At the ML-r2SCAN level, MgScO3 (Pm-3m) shows a shear modulus G of 40.1 GPa.
According to ML-r2SCAN, the (20-1) facet of RuSbTe (P2_1/c) has an ionisation energy of 4.85 eV.